Learned estimates of DFT results for real and hypothetical materials (not first-principles results):

Task: estimate the ML-r2SCAN meta-GGA result for PdCu on diamond(001).
Answer: interface energy 4.2 J/m2

Q: What does ML-r2SCAN meta-GGA give for titanium monoselenide on SiGe(110)?
A: The interface energy is 1.1 J/m2.

Task: estimate the ML-r2SCAN meta-GGA result for ScZn₁₂ on silicon(111).
Answer: interface energy 0.8 J/m2

Task: estimate the ML-r2SCAN meta-GGA result for RhBi on O-terminated diamond(100).
Answer: interface energy -1.3 J/m2

Q: What does ML-r2SCAN meta-GGA give for Rh₂Si on aluminum arsenide (001)?
A: The interface energy is 1.0 J/m2.

Q: What does ML-r2SCAN meta-GGA give for CoSn2 on GaN(10-10)?
A: The interface energy is 1.4 J/m2.

Q: What does ML-r2SCAN meta-GGA give for Ni₃Sb on indium phosphide (100)?
A: The interface energy is 0.4 J/m2.

Task: estimate the ML-r2SCAN meta-GGA result for Y on InAlP2(110).
Answer: interface energy -3.2 J/m2

Task: estimate the ML-r2SCAN meta-GGA result for erbium monosulfide on zinc telluride (001).
Answer: interface energy -0.2 J/m2

Task: estimate the ML-r2SCAN meta-GGA result for YB2 on β-Ga2O3(100).
Answer: interface energy -2.7 J/m2

Q: What does ML-r2SCAN meta-GGA give for ZrRh₃ on InGaAs₂(001)?
A: The interface energy is 0.3 J/m2.

Q: What does ML-r2SCAN meta-GGA give for V2AlC on Si(001), with segregated P?
A: The interface energy is 0.7 J/m2.